Machine-learning estimates, not calculations

Crystal & Theory & Remark & Interfacial work of separation [J m-2] \\
\hline
ε-GaSe(0001)/monoclinic MnPS$_{3}$(001) junction & surrogate r²SCAN+rVV10 & - & 0.2 \\
body-centered cubic Nb(100)/rhombohedral Al$_{2}$O$_{3}$(01-12) junction & surrogate r²SCAN+rVV10 & this method failed a lab check: work of separation & 1.73 \\